Estimates, from a fitted model

For each compound: ML-estimated enthalpy of formation [eV atom⁻¹]; ML-estimated bulk modulus K [GPa]; ML-estimated Debye temperature [kelvin]; ML-estimated thermal conductivity k [W/(cm K)]
Ge0.97H0.112V0.03O2.056, -1.89 82 443 0.057
MgSi3, 0.00 75 509 0.12
InSb3, -0.06 41.4 175 0.13
tetragonal H6PtN2Br2 [No. 128], -0.43 18.3 201 0.017
Mg2Se3, -1.12 48.4 288 0.019
Mn3Al0.8Fe1.2Ge3O12, -2.13 152 552 0.037
Ca4EuBi3O10, -2.53 78 318 0.017
Eu2Au5F21, -1.94 25.9 171 0.013
CsRu2Br7, -0.80 12.9 119 0.0066
Ce3Ag4Ge4, -0.57 83 259 0.033
AgSb, 0.02 58 164 0.22
monoclinic MgH2WO5 [No. 15], -2.04 58 374 0.024
B5Lu, -0.47 179 605 0.44
IrI4, -0.15 18.9 115 0.013
Rb2Ru3S7, -0.76 39.8 231 0.027
Al3In, 0.02 66 279 1.4
Se3H2O10, -0.72 21.3 261 0.024
HfCu2, -0.18 133 283 0.24
Cd3S2F14, -1.99 20.9 200 0.011
P4Pr5, -1.54 82 280 0.069
K4PtPbO5, -1.37 41.6 237 0.011
SrAs3 (strontium triarsenide), -0.63 41.4 233 0.012
V2.91P0.09TlO8, -2.19 60 326 0.015
Rb4Sn2PbS7, -1.00 19.8 166 0.0049